Estimates for ideal, clean interfaces

1. SrP (10-10) (P-62m)/CaSnF₆ (01-12) (R-3) junction: ML-r²SCAN+rVV10 interface separation energy 1.01 J/m^2